Compound	Space group	Method	Result
Na1 Se2 V1	#166	ML-r²SCAN+rVV10	theoretical density 4.68 g/cc
Co2 Ge2 La2 N1	#12	ML-DFT-r2SCAN	degree of spin polarisation at the Fermi energy 3 %